Machine-learning estimates, not calculations

With ML-estimated HSE06, we obtain for a single N atom replacing O immediately neighbouring a vacancy left by a missing O atom in polar orthorhombic HfO2 (Pca21) a complex binding energy, N_O(-1) + v_O(+1) → N_O–v_O(0) of 0.42 eV.